Learned estimates of DFT results.

Within ML-r2SCAN meta-GGA, Mg15Si2Ru (Cm) is found to have an interband ε2 (1.5 eV) of 39.3.
Within ML-r2SCAN meta-GGA, SiMnPd4Zn2 (#123) is found to have an interband ε2 (1.5 eV) of 13.4.